Estimates, from a fitted model

Columns: ML-estimated dielectric constant; ML-estimated atomic volume [Å³ per atom]
copper chloride Cu2Cl3 = 6.5 21
CsK2NdP2O8 = 10.2 15.8
K2PrTiP3O12 = 10.3 14.4